Machine-learning estimates, not calculations

| Formula | Space group | Case | Theory | Result |
|---|---|---|---|---|
| Ge-I | - | Fe_Ge-Sb_Ge pair | ML-predicted HSE06 | binding energy with the Fermi level at the valence band's top 0.16 eV |
| beta-Si3N4 | P63/m | nearest-neighbour configuration of B substituting for Si and a vacant Si site | ML-estimated HSE06 | neutral complex dissociation energy 1.29 eV |